Within ML-r2SCAN+rVV10 with HSE06 band edges, Fm-3m NbN(100) on R-3m CdCl2(0001) (remark: this method failed a lab check) is found to have an electron barrier height of 0.08 eV.
the interface between Zn(0001) and polar orthorhombic hafnia-type HfO2(210) was studied in ML-r2SCAN+rVV10 (remark: this method failed a lab check), where its W_sep equals 0.83 J/m².